Rough figures, taken from calculations and perturbed at random

At the approximate HSE06 level, a complex of Mg replacing a Zn atom and the Zn vacancy in InGaZnO4 (P2/m) (an ordered alloy) (remark: the host may rearrange around Mg_Zn–v_Zn(0); the host may rearrange around v_Zn(0)) shows a charge-neutral pair binding energy of -0.15 eV. At the approximate HSE06 level, F on O's site next to N on O's site in m-ZrO2 shows an energy released by the reaction F_O(+1) + N_O(+2) → F_O–N_O(+3) of -0.31 eV. According to approximate HSE06, an extra O atom between lattice sites as a nearest neighbour of substitutional Al on the Y site in cubic Y2O3 has a binding energy of the pair in charge state 0 of 0.85 eV. According to approximate HSE06, the C_O-Ga_Al pair in sapphire (Al2O3) (remark: C_O–Ga_Al(+4) may not be converged; C_O(+4) may not be converged) has a pair binding energy (C_O(+4) + Ga_Al(0) → C_O–Ga_Al(+4)) of -0.04 eV. According to approximate HSE06, silicon substituting for hafnium paired with a H_i interstitial in HfO2 (Pca21) has a binding energy (positive if they attract) (between neutral defects) of 1.26 eV. According to approximate HSE06, O on N's site next to interstitial H in hexagonal BN has a binding energy (positive if they attract) (O_N(+1) + H_i(-1) → O_N–H_i(0)) of 2.32 eV. At the approximate HSE06 level, the C_Si-N_C complex in 3C-SiC shows a charge-conserving binding energy for C_Si(0) + N_C(+1) → C_Si–N_C(+1) of 0.02 eV. At the approximate HSE06 level, N at an O site beside N at an O site in hexagonal La2O3 (P-3m1) (remark: N_O–N_O(+4) may not be converged; the host may rearrange around N_O(+2); a level of N_O–N_O may be missing) shows a binding energy (positive if they attract) (N_O(+2) + N_O(+2) → N_O–N_O(+4)) of 3.68 eV. According to approximate HSE06, an In atom occupying a Ga site next to substitutional In on the Ga sublattice in ZB GaAs has a binding energy (positive if they attract) (In_Ga(0) + In_Ga(0) → In_Ga–In_Ga(0)) of -0.54 eV. According to approximate HSE06, Ga on Sn's site next to N on O's site in rutile SnO2 (P42/mnm) has a complex binding energy for total charge -1 of 0.04 eV. At the approximate HSE06 level, the nearest-neighbour configuration of a single Mg atom replacing Ti and one Mg atom in place of a host Ti atom in rutile TiO2 (remark: sensitive to the host's soft mode; Mg_Ti–Mg_Ti(-4) may not be converged) shows a binding energy for Mg_Ti(-2) + Mg_Ti(-2) → Mg_Ti–Mg_Ti(-4) of -0.41 eV. At the approximate HSE06 level, Be on Al's site next to C on N's site in wurtzite AlN (P63mc) (remark: Be_Al–C_N(+6) can rearrange into a lower defect; Be_Al–C_N(+6) may not be converged; C_N(+5) may not be converged) shows a binding energy of the +6 complex of 3.74 eV. According to approximate HSE06, the B_Ge-O_i pair in Ge-I has a binding energy (positive if they attract) (between neutral defects) of 1.24 eV. At the approximate HSE06 level, a nearest-neighbor pair of an O interstitial and C on the Si site in alpha-quartz SiO2 shows a defect-pair binding energy for C_Si(0) + O_i(0) → C_Si–O_i(0) of 0.73 eV. According to approximate HSE06, a nearest-neighbor pair of a H atom at an interstitial site and S on the C site in diamond has an association energy for S_C(0) + H_i(0) → S_C–H_i(0) of 2.97 eV. According to approximate HSE06, the nearest-neighbour pair of the C-on-Si substitution and Hf on the Si sublattice in β-Si3N4 has an energy lowering upon pairing, C_Si(0) + Hf_Si(0) → C_Si–Hf_Si(0) of 0.82 eV. According to approximate HSE06, Na on Mg's site next to a vacancy of Mg in rock-salt MgO has an energy released by the reaction Na_Mg(-1) + v_Mg(-1) → Na_Mg–v_Mg(-2) of -0.42 eV. According to approximate HSE06, a complex of a Cd_Ga substitution and P replacing a N atom in alpha-GaN (remark: Cd_Ga–P_N can rearrange into a lower defect) has a charge-neutral pair binding energy of 0.86 eV. At the approximate HSE06 level, interstitial O next to a single As atom replacing Si in silicon shows a binding energy in the neutral charge state of 0.53 eV.